{"formula": "cubic ZnS (110)/SnO2 (110)", "xc": "ML-r²SCAN+rVV10 with HSE06 band edges", "valence offset (film less substrate) [eV]": 1.88}
{"formula": "Ag2SiO3 (010)/TiO2 (110) (P42/mnm)", "xc": "ML-r²SCAN+rVV10 with HSE06 band edges", "valence offset (film less substrate) [eV]": 0.77}
{"formula": "I4/mmm Bi2O2Se(103) on Pm-3m BaSnO3(100)", "xc": "ML-r²SCAN+rVV10 with HSE06 band edges", "valence offset (film less substrate) [eV]": 1.56}
{"formula": "cubic CuI (110)/CuInSe2 (101)", "xc": "ML-r²SCAN+rVV10 with HSE06 band edges", "valence offset (film less substrate) [eV]": 0.03}
{"formula": "SrCaGe (100)/SrCl2 (110)", "xc": "ML-r²SCAN+rVV10 with HSE06 band edges", "valence offset (film less substrate) [eV]": 5.06}
{"formula": "Bi2MoO6 (100)/RbErO2 (0001)", "xc": "ML-r²SCAN+rVV10 with HSE06 band edges", "remark": "4f levels left out", "valence offset (film less substrate) [eV]": -2.26}
{"formula": "LiTa3O8 (110)/InP (100), coincidence cell 2", "xc": "ML-r²SCAN+rVV10 with HSE06 band edges", "valence offset (film less substrate) [eV]": -3.66}
{"formula": "Fm-3m LaN(100) on P42/mnm ZnF2(100)", "xc": "ML-r²SCAN+rVV10 with HSE06 band edges", "valence offset (film less substrate) [eV]": 5.55}
{"formula": "Li3P (0001)/CaMoO4 (112)", "xc": "ML-r²SCAN+rVV10 with HSE06 band edges", "valence offset (film less substrate) [eV]": 4.26}
{"formula": "Ia-3 Sc2O3(100) on F-43m GaAs(110)", "xc": "ML-r²SCAN+rVV10 with HSE06 band edges", "valence offset (film less substrate) [eV]": -3.16}
{"formula": "rhombohedral LaAlO3 (01-12)/SrTiN2 (001), coincidence cell 2", "xc": "ML-r²SCAN+rVV10 with HSE06 band edges", "valence offset (film less substrate) [eV]": -1.88}
{"formula": "AgCoO2 (10-10)/WSe2 (0001)", "xc": "ML-r²SCAN+rVV10 with HSE06 band edges", "valence offset (film less substrate) [eV]": -1.27}
{"formula": "cubic CdSe (110)/InNbO4 (110)", "xc": "ML-r²SCAN+rVV10 with HSE06 band edges", "valence offset (film less substrate) [eV]": 2.11}
{"formula": "Se (10-10)/La2Si2O7 (011)", "xc": "ML-r²SCAN+rVV10 with HSE06 band edges", "valence offset (film less substrate) [eV]": 0.91}
{"formula": "P-3m1 SnS2(0001) on Fm-3m CaF2(110)", "xc": "ML-r²SCAN+rVV10 with HSE06 band edges", "valence offset (film less substrate) [eV]": 1.52}
{"formula": "TlAsS2 (001)/CaP (10-10)", "xc": "ML-r²SCAN+rVV10 with HSE06 band edges", "valence offset (film less substrate) [eV]": -1.16}